Q: What does ML-r2SCAN+rVV10 with HSE06 band edges give for the IrTe₂/h-BN monolayer contact (remark: this method failed a lab check)?
A: The barrier height ΦBn is 3.79 eV.